| Crystal | Symmetry | Case | Theory | Remark | Result |
|---|---|---|---|---|---|
| IrO2(110)–monolayer WSe2 interface | - | - | ML-r2SCAN+rVV10 with HSE06 band edges | this method failed a lab check | Ec − EF at the interface 1.75 eV |
| Li7Mn2SnO3F7 | P-31m, No. 162 | - | ML-r2SCAN+U and HSE06 | - | total (electronic + ionic) dielectric constant 17.0 |
| GaAsSb (Sb fraction 0.25)/In0.125Ga0.875As0.25P0.75 heterojunction, coherently strained to (001)-oriented Al0.375Ga0.625As | - | - | ML-HSE06 + SOC | this method failed a lab check | CBO (In0.125Ga0.875As0.25P0.75 − GaAs0.75Sb0.25) 0.21 eV |
| HfSnS2 | R-3m | (10-14) surface | ML-RPBE | - | *CO adsorption energy ΔE from RPBE -0.46 eV |
| BaO2 | C2/c, No. 15 | temperature: 300 K | ML-r²SCAN | - | lattice thermal conductivity κ_pure of isotopically pure material 2.65 W/m-K |
| Mg6SbAs3(111) surface | Ia-3, No. 206 | - | ML-r²SCAN | - | surface energy 0.56 J m⁻² |
| Ba2CrF6 | P21/c | - | ML-r2SCAN+U | - | electron effective mass m* 14.2 m0 |
| CoMg on amorphous HfO2 | - | - | ML-r²SCAN | a learned potential made the glass | unrelaxed interfacial separation energy per unit area 1.93 J m⁻² |
| Cs3NaGeH6 | P2/m, No. 10 | - | ML-r²SCAN | - | r2SCAN-BTE orientationally averaged lattice thermal conductivity at 300 K in the isotopically pure limit 0.73 W/m-K |
| amorphous 53.8Al2O3-24.6ZrO2-21.5BaO (mol%) | - | - | ML-r2SCAN with HSE06's shift | a learned potential made the glass; this method failed a lab check | estimated Tauc gap 5.66 eV |
| amorphous Mg57Al29Si14 oxide | - | - | an ML model of a learned potential | - | density ρ 2.83 g/cc |
| LiSiSb3O10 | C2/c, No. 15 | - | ML-r²SCAN | - | total (electronic + ionic) dielectric constant 11.3 |